All results below come from a machine-learned surrogate that estimates what the named method would give; none is a calculation or measurement. Some random noise has been added.

When the vacancy-Sn pair (VW–SnW) in 2H-WS2 (P6_3/mmc) is treated with ML-HSE06 hybrid DFT, the binding energy (positive if they attract) (between neutral defects) is 0.4 eV.
ML-HSE06 hybrid DFT puts the association energy (energy cost of separating the pair) for neutral defects for a nearest-neighbor Re_Al–Si_O pair in corundum (Al₂O₃) at 2.7 eV.
The binding energy (positive if they attract) (between neutral defects) for the C–H complex (C(O)–H(O)) in wurtzite beryllia, according to ML-HSE06 hybrid DFT, is 0.6 eV.
The binding energy of the complex for neutral defects (positive means attraction) obtained with ML-HSE06 hybrid DFT for B on Al's site next to interstitial Zn in α-Al2O3 (R-3c) is 3.3 eV.
